Estimates from a network trained on simulations

We ran ML-r²SCAN on rhombohedral Ba₂Ag₃GaSn₄ (R-3m, no. 166) and found that its imaginary part of the dielectric constant due to interband transitions at 1 eV is 22.4.
We ran ML-r²SCAN on Ba2Rh3ZnSi4 (I4mm) and found that its imaginary part of the dielectric constant due to interband transitions at 1 eV is 31.8.
We ran ML-r2SCAN+rVV10 on ZrNbAl6 (P4/mmm) and found that its imaginary part of the dielectric constant due to interband transitions at 1 eV is 18.9.
When monoclinic Fe₂B₂Cu (C2/m, no. 12) is calculated with ML-r²SCAN, the imaginary part of the dielectric constant due to interband transitions at 1 eV is 37.1.
We ran ML-r²SCAN on tetragonal La₂Pd₄InSb₃ (P-4m2, no. 115) and found that its imaginary part of the dielectric constant due to interband transitions at 1 eV is 19.7.
When tetragonal Ti₃Nb₂P₁₀ (P4/nmm, no. 129) is calculated with ML-r²SCAN, the imaginary part of the dielectric constant due to interband transitions at 1 eV is 20.9.
When tetragonal La₂Pt₄InY₃ (P-4m2, no. 115) is calculated with ML-r²SCAN, the imaginary part of the dielectric constant due to interband transitions at 1 eV is 31.4.
When Ta6Zn18In3Ni6Os2 (Pm) is calculated with ML-r²SCAN, the imaginary part of the dielectric constant due to interband transitions at 1 eV is 37.3.